These calculated values have been blurred a little, so none is exact.

What does approximate r2SCAN+rVV10 with HSE06 band edges give for the valence band lineup (PtTe₂ measured from PtTeS) of PtTeS on PtTe2 (remark: unreliable, as it has next to no gap; this method failed a lab check: barrier for holes)? 1.46 eV.
The table lists the approximate r2SCAN+rVV10 with HSE06 band edges valence band lineup (WTeS measured from PtSSe) for monolayer PtSSe stacked on monolayer WTeS (remark: this method failed a lab check: barrier for holes) as -0.09 eV.
As for monolayer MoₓW₁₋ₓS₂ (x = 0.5) stacked on monolayer PtSeS (remark: this method failed a lab check: barrier for holes), the valence band lineup (PtSeS measured from Mo₀.₅W₀.₅S₂) with approximate r2SCAN+rVV10 with HSE06 band edges comes out at about -0.72 eV.
In this work, the valence band lineup (MoSeTe measured from SnSe₂) for monolayer SnSe₂ stacked on monolayer MoSeTe (remark: unreliable, as it has next to no gap; this method failed a lab check: barrier for holes) at the approximate r2SCAN+rVV10 with HSE06 band edges level is 1.1 eV.
The approximate r2SCAN+rVV10 with HSE06 band edges prediction for the valence band lineup (Mo₀.₂₅W₀.₇₅Se₂ measured from WSi₂N₄) of monolayer WSi₂N₄ stacked on monolayer MoₓW₁₋ₓSe₂ (x = 0.25) (remark: this method failed a lab check: barrier for holes) is 0.49 eV.
Density functional theory with approximate r2SCAN+rVV10 with HSE06 band edges puts the valence band lineup (CdPSe₃ measured from InOCl) for monolayer InOCl stacked on monolayer CdPSe₃ (remark: this method failed a lab check: barrier for holes) at 2.3 eV.
